{"compound": "amorphous W18Te82", "method": "ML-DFT (r2SCAN)", "remark": "a learned potential made the glass", "low-frequency dielectric constant": 25.8}
{"compound": "amorphous Se59Al23Sc18 oxide", "method": "an ML model of a learned potential", "mass per unit volume [g/cm3]": 3.48}
{"compound": "monolayer MoSSe (S side down) on Ru(0001)", "method": "ML-r²SCAN+rVV10 with HSE06 band edges", "remark": "this method failed a lab check", "n-SBH [eV]": 0.64}
{"compound": "CsNaGe5", "space_group": "Cmcm", "system": "(023) surface", "method": "ML-r²SCAN+rVV10", "surface energy γ [J m-2]": 0.53}
{"compound": "tetragonal HoFe9Ge4", "space_group": "No. 140", "system": "(Fe_Ge + Ge_Fe) defect complex, charge: 0", "method": "ML-DFT (r2SCAN)", "close anti-site pair energy [eV]": 0.81}
{"compound": "ZnGaRhO4", "space_group": "Imma", "method": "ML-DFT (r2SCAN)", "ε(0)": 10.2}
{"compound": "rhombohedral Ca6RhAg5(10-11) slab", "space_group": "No. 166", "method": "ML-DFT (r2SCAN)", "ΔE_O* (r2SCAN) [eV]": -1.88}
{"compound": "Au(111) on CaSnO3(001) (orthorhombic perovskite structure)", "method": "ML-r²SCAN+rVV10", "remark": "this method failed a lab check", "interface separation energy [J m-2]": 0.93}
{"compound": "trigonal U2H2ISb3", "space_group": "No. 156", "method": "ML-r²SCAN+rVV10", "electron effective mass [mₑ]": 2.05}
{"compound": "monoclinic Nd3Sb3Pt2Rh", "space_group": "No. 14", "method": "ML-optB86b-vdW", "remark": "4f levels left out", "estimated electronic band gap [eV]": 0.00}
{"compound": "triclinic La9Fe2Ti4N18", "space_group": "No. 1", "method": "ML-DFT (r2SCAN)", "ΔH_f [eV per atom]": -1.43}
{"compound": "cubic YMg(110)/cubic Na2Te(110) interface", "method": "ML-r²SCAN+rVV10", "remark": "this method failed a lab check", "work of separation per unit area [J m-2]": 0.81}
{"compound": "orthorhombic Ga2SiO5", "space_group": "No. 58", "method": "ML-r²SCANh", "remark": "without LO-TO splitting", "highest-frequency Γ mode without LO–TO splitting [cm⁻¹]": 1072}
{"compound": "La2Zn3Si5", "space_group": "P4/mnc", "method": "ML-DFT (r2SCAN)", "ΔH_f [eV per atom]": -0.40}
{"compound": "cubic TmTl(110)/cubic Ge(110) interface, lattice match 2", "method": "ML-r²SCAN+rVV10", "remark": "this method failed a lab check", "work of separation per unit area [J m-2]": 2.08}
{"compound": "trigonal Al2ZrN3(11-20) slab", "space_group": "No. 156", "method": "ML-DFT (r2SCAN)", "work function φ [eV]": 3.17}